- SrZnAgPd₂ (space group I-4m2, #119): ML-r2SCAN meta-GGA elastic stiffness C13 70 GPa